# Properties predicted by machine learning

CuZn(110) on NaF(001) (rock salt structure) by ML-r²SCAN+rVV10 with HSE06 band edges → electron barrier 4.11 eV
C13H14O6 (space group P-1, #2) by ML-r²SCAN → shear modulus 6.1 GPa